Formula & Space group & Method & Result \\
\hline
K$_2$Rb$_2$Be$_2$SiI$_{11}$ & R$\bar{3}$c & ML-r2SCAN + SOC & r2SCAN-calculated gap including spin-orbit effects 1.00 eV \\
Sr$_2$PdAgAs$_2$ & P$\bar{1}$ & ML-r2SCAN & density of states at the Fermi level 0.225 per eV per atom \\
Na$_2$Ca$_2$N & R$\bar{3}$m & ML-r2SCAN & minimum plasma frequency 1.30 eV \\
LaH$_2$F & P6$_3$/mmc & ML-r2SCAN & estimated minimum direct band gap with spin-orbit coupling 2.89 eV \\